Estimated by a model fitted to DFT

Compound & Functional & Remark & Work of interfacial separation [J/m^2] \\
\hline
zirconium silicon selenide (001) (P4/nmm) grown on InGaAs2 (001) (P-4m2) [zincblende (100)] & ML-predicted r2SCAN+rVV10 & this method failed a lab check: work of separation & 0.36 \\
molybdenum disilicide (101) (I4/mmm) grown on Ti3InN (100) (Pm-3m) & ML-predicted r2SCAN+rVV10 & - & 3.42 \\
neodymium antimonide (100) (Fm-3m) grown on indium (001) (I4/mmm) & ML-predicted r2SCAN+rVV10 & - & 1.03 \\
Cmc21 BaMgF4(010) on Fm-3m RbBr(100) & ML-predicted r2SCAN+rVV10 & - & 0.33 \\